# Surrogate-model predictions for known or invented materials

Calculations on ScPd3(111) on a tungsten carbide (11-20) substrate, coincidence cell 3 with ML-r2SCAN+rVV10 (remark: this method failed a lab check) yield an interface separation energy of 4.10 J/m².
Calculations on a-Te-La-Sb-As (27 at.% La, 14 at.% Sb and 10 at.% As, balance Te) with ML-DFT-r2SCAN (remark: a learned potential made the glass) yield a zero-frequency dielectric constant of 28.4.
With ML-r2SCAN+rVV10, we obtain for a film of platinum(111) on silica(0001) (quartz type) (remark: this method failed a lab check) a work of interfacial separation per unit area of 0.38 J/m².
With ML-DFT-r2SCAN, we obtain for Ti3Rh on amorphous ZrO2 (remark: a learned potential made the glass) a work of separation with slabs frozen at the interface geometry of 4.18 J/m².
With ML-DFT-r2SCAN, we obtain for monoclinic Mg4AuCu [P2/c] a bulk modulus B0 of 66 GPa.
With ML-DFT-r2SCAN, we obtain for a film of WRh3 on zinc oxide (10-10) an interfacial energy γ of 2.07 J/m².
Calculations on trigonal SnTiZrO6 [P321] with ML-DFT-PBEsol yield a predicted energy band gap of 2.81 eV.
Calculations on the tetragonal Nb6Ba4O13(1 0 5) surface [I4/mmm] with ML-DFT-r2SCAN yield a surface energy γ of 1.26 J/m².
With ML-GW (G₀W₀@r2SCAN), we obtain for Ag3PtF7 [Cm] a predicted energy band gap of 3.54 eV.
With ML-r2SCAN+rVV10, we obtain for monoclinic C4H12F2PdS2 [P2_1/c] a hole effective mass of 7.3 m0.
With ML-DFT-r2SCAN, we obtain for amorphous tantalum zirconium oxide (Ta0.63Zr0.37O2.315) (remark: a learned potential made the glass) a zero-frequency dielectric constant of 20.4.
With ML-DFT-r2SCAN, we obtain for a film of Yb3Ge5 on 3C-SiC(110) an interfacial energy γ of 2.27 J/m².
With ML-r2SCAN with hybrid band edges, we obtain for silicon with an amorphous Zr0.9Nb0.1O1.49As0.37 overlayer (remark: a learned potential made the glass; this method failed a lab check) a conduction band offset (CBO, Zr0.9Nb0.1O1.49As0.37 relative to Si) of 0.77 eV.
Calculations on orthorhombic Tc4Sr3Ba3O14 [Pmmn] with ML-DFT-r2SCAN yield a formation energy from the elements of -2.54 eV/atom.
With ML-DFT-r2SCAN, we obtain for ScY3Ge4 [P21] a shear modulus of elasticity of 57 GPa.
Calculations on amorphous Hf73Ba27 oxynitride with 13% N with ML-r2SCAN+rVV10 (remark: a learned potential made the glass) yield a modulus of elasticity of 97 GPa.
With ML-r2SCAN+rVV10 with HSE06 band edges, we obtain for P-3m1 BaMg2P2(0001) on C2/c PrNbO4(010) (remark: 4f levels left out) a valence-band offset (BaMg2P2 minus PrNbO4) of 3.90 eV.
With ML-DFT-r2SCAN, we obtain for triclinic Y14Re3Sb8Ir6Rh12 [P1] a plasma frequency ωp of 1.61 eV.
Calculations on Mg on Al's site in Al2SbP [I-42d] with an ML model of the study of a defect (r2SCAN+rVV10, against HSE06's band edges) (remark: further charges may be stable) yield a formation energy of the defect with the Fermi level at mid-gap, under growth conditions that favour it of 0.72 eV.
With ML-DFT-r2SCAN, we obtain for rhombohedral CrMn3Ti2Mg6O18 [R-3m] a bulk modulus B0 of 177 GPa.
Calculations on tetragonal Zn3ScTe9As6P3 [P-4] with ML-DFT-r2SCAN yield an electronic contribution to the dielectric constant from r2SCAN of 11.9.
Calculations on a titanium disulfide contact to single-layer bismuth oxyiodide with ML-r2SCAN+rVV10 yield an unrelaxed interfacial cleavage energy of 0.23 J/m².
With ML-HSE06 with spin–orbit coupling, we obtain for In0.375Al0.0625Ga0.5625P/GaAs0.125P0.625Sb0.25 on AlAs0.5P0.5(110) (remark: this method failed a lab check) a valence-band offset (In0.375Al0.0625Ga0.5625P minus GaAs0.125P0.625Sb0.25) of -0.62 eV.
Calculations on hexagonal YSbSiO6 [P6_322] with ML-r2SCAN, quasi-harmonic to first order yield a mean linear thermal expansion coefficient at 300 K from r2SCAN of 4.2 ×10⁻⁶ K⁻¹.